According to ML-r2SCAN+rVV10 shifted to the HSE06 gap, tetragonal Li₂Zn₅TiS₈ (P4̄, no. 81) has a refractive index at long wavelengths of 2.3.
At the ML-r2SCAN+rVV10 shifted to the HSE06 gap level, orthorhombic SeF₆ (Pnma, no. 62) shows a refractive index at long wavelengths of 1.44.
According to ML-r2SCAN shifted to the HSE06 gap, rhombohedral RbSn₂(AsO₄)₃ (R3̄c, no. 167) has a refractive index at long wavelengths of 1.7.
At the ML-r2SCAN+rVV10 shifted to the HSE06 gap level, monoclinic Na₂RbGaAs₂ (C2/c, no. 15) shows a refractive index at long wavelengths of 2.8.
According to ML-r2SCAN+rVV10 shifted to the HSE06 gap, monoclinic Ge₁₇K₁₉YO₃ (P2₁, no. 4) has a refractive index at long wavelengths of 2.7.
At the ML-r2SCAN+rVV10 shifted to the HSE06 gap level, monoclinic Zn₄SeS₃ (P2₁/c, no. 14) shows a refractive index at long wavelengths of 2.3.
At the ML-r2SCAN+rVV10 shifted to the HSE06 gap level, monoclinic Rb₃TaSe₄ (P2/m, no. 10) shows a refractive index at long wavelengths of 2.1.
According to ML-r2SCAN+rVV10 shifted to the HSE06 gap, orthorhombic CdH₂₀C₃₀IN₉O (Pbcn, no. 60) has a refractive index at long wavelengths of 1.9.
At the ML-r2SCAN+rVV10 shifted to the HSE06 gap level, monoclinic In₂VF₆ (C2/m, no. 12) shows a refractive index at long wavelengths of 2.1.
At the ML-r2SCAN shifted to the HSE06 gap level, monoclinic PdSbO₂Cl (P2₁/m, no. 11) shows a refractive index at long wavelengths of 2.4.
At the ML-r2SCAN+rVV10 shifted to the HSE06 gap level, TlInAl2Br8 (R-3) shows a refractive index at long wavelengths of 1.9.
According to ML-r2SCAN shifted to the HSE06 gap, CdUO4 (P2/c) has a refractive index at long wavelengths of 2.2.